Estimated by a model fitted to DFT

Calculations on the orthorhombic Cu₂CdSiSe₄(110)/monoclinic Ba₃P₁₄(010) interface with ML-predicted r²SCAN+rVV10 yield a work of separation W_sep of 0.62 J/m^2.
With ML-predicted r²SCAN+rVV10, we obtain for P6/mmm VB2(10-12) on I-42d MgSiAs2(001) (remark: this method failed a lab check: work of separation) a work of separation W_sep of 2.94 J/m^2.
With ML-predicted r²SCAN+rVV10, we obtain for the cubic NiMnSb(111)/orthorhombic V₂MoO₈(010) interface (remark: this method failed a lab check: work of separation) a work of separation W_sep of 3.17 J/m^2.
With ML-predicted r²SCAN+rVV10, we obtain for the orthorhombic Rb₂PtS₂(001)/tetragonal SnO₂(110) interface a work of separation W_sep of 0.72 J/m^2.
Calculations on the CoAl(110)–YF₃(010) (β-YF3 type) interface with ML-predicted r²SCAN+rVV10 (remark: this method failed a lab check: a work of adhesion's change between two substrates) yield a work of separation W_sep of 0.31 J/m^2.
With ML-predicted r²SCAN+rVV10, we obtain for the rhombohedral RbLaO₂(0001)/6H SiC(0001)B interface a work of separation W_sep of 0.89 J/m^2.
With ML-predicted r²SCAN+rVV10, we obtain for R-3c AlF3(01-12) on Fm-3m HoN(100) a work of separation W_sep of 0.65 J/m^2.
Calculations on P6222 TaGe2(10-11) on P63/mmc Os(0001) with ML-predicted r²SCAN+rVV10 yield a work of separation W_sep of 3.94 J/m^2.
With ML-predicted r²SCAN+rVV10, we obtain for the rhombohedral Ca₂Pt₃O₈(0001)/cubic SnF₃(111) interface a work of separation W_sep of 1.2 J/m^2.
With ML-predicted r²SCAN+rVV10, we obtain for the hexagonal TaB₂(101̄2)/tetragonal Sn(100) interface a work of separation W_sep of 2.53 J/m^2.
With ML-predicted r²SCAN+rVV10, we obtain for the tetragonal FePd(001)/cubic HfMo₂(100) interface a work of separation W_sep of 5.17 J/m^2.
With ML-predicted r²SCAN+rVV10, we obtain for the cubic Cs₂PbCl₆(110)/orthorhombic CsS(101) interface a work of separation W_sep of 0.42 J/m^2.
Calculations on C2/m Hf2Te(001) on P4/mmm SrNb4O6(001) with ML-predicted r²SCAN+rVV10 yield a work of separation W_sep of 0.97 J/m^2.
With ML-predicted r²SCAN+rVV10, we obtain for the cubic ZnS(110)/orthorhombic YAlO₃(100) interface a work of separation W_sep of 1.44 J/m^2.
Calculations on the cubic SrHg(100)/orthorhombic NiSb₂(101) interface with ML-predicted r²SCAN+rVV10 yield a work of separation W_sep of 1.64 J/m^2.
With ML-predicted r²SCAN+rVV10, we obtain for the orthorhombic TiGe₂(001)/cubic PrB₆(111) interface a work of separation W_sep of 1.98 J/m^2.
Calculations on the Sr(111)–ZrO₂(1̄11) (baddeleyite structure) interface with ML-predicted r²SCAN+rVV10 (remark: this method failed a lab check: a work of adhesion's change between two substrates) yield a work of separation W_sep of 1.01 J/m^2.
Calculations on the rhombohedral InF₃(0001)/trigonal Ho₂O₂Se(0001) interface with ML-predicted r²SCAN+rVV10 yield a work of separation W_sep of 1.09 J/m^2.
Calculations on Pm-3m ThRh3(100) on Pmn21 Te2SO7(010) with ML-predicted r²SCAN+rVV10 (remark: this method failed a lab check: work of separation) yield a work of separation W_sep of 0.87 J/m^2.
Calculations on the cubic LaRh₂(111)/cubic TiIr₃(110) interface with ML-predicted r²SCAN+rVV10 yield a work of separation W_sep of 3.72 J/m^2.
Calculations on P63/mmc Cr2AlC(0001) on Pm-3m TbHg(100) with ML-predicted r²SCAN+rVV10 yield a work of separation W_sep of 3.62 J/m^2.
With ML-predicted r²SCAN+rVV10, we obtain for the hexagonal La(0001)/trigonal MgAl₂C₂(0001) interface (remark: this method failed a lab check: work of separation) a work of separation W_sep of 1.34 J/m^2.
Calculations on C2/m TaSb2(20-1) on Cmcm ZrGe2(010) with ML-predicted r²SCAN+rVV10 yield a work of separation W_sep of 1.91 J/m^2.
Calculations on the rhombohedral BiFeO₃(112̄0)/orthorhombic CaSnO₃(100) interface with ML-predicted r²SCAN+rVV10 yield a work of separation W_sep of 3.1 J/m^2.
Calculations on the cubic TiC(100)/rhombohedral KPrS₂(101̄4) interface with ML-predicted r²SCAN+rVV10 (remark: this method failed a lab check: work of separation) yield a work of separation W_sep of 0.7 J/m^2.
Calculations on Fm-3m KCl(100) on I-42d AgGaSe2(101) with ML-predicted r²SCAN+rVV10 yield a work of separation W_sep of 0.24 J/m^2.
Calculations on the cubic Y₂C₃(110)/tetragonal BaTiO₃(100) interface with ML-predicted r²SCAN+rVV10 (remark: this method failed a lab check: work of separation) yield a work of separation W_sep of 3.02 J/m^2.
Calculations on C2/m TaAs2(10-1) on P63/mmc Mg(0001) with ML-predicted r²SCAN+rVV10 yield a work of separation W_sep of 1.42 J/m^2.
With ML-predicted r²SCAN+rVV10, we obtain for the hexagonal Pr(0001)/rhombohedral RbSmO₂(0001) interface (remark: this method failed a lab check: work of separation) a work of separation W_sep of 0.27 J/m^2.
Calculations on the cubic Co(100)/orthorhombic Co₂Si(001) interface with ML-predicted r²SCAN+rVV10 yield a work of separation W_sep of 4.4 J/m^2.
Calculations on the tetragonal Fe₂B(001)/monoclinic LiTa₃O₈(110) interface with ML-predicted r²SCAN+rVV10 (remark: this method failed a lab check: work of separation) yield a work of separation W_sep of 1.41 J/m^2.
Calculations on Pmmn RuB2(001) on Pm-3m NbO(100) with ML-predicted r²SCAN+rVV10 yield a work of separation W_sep of 4.43 J/m^2.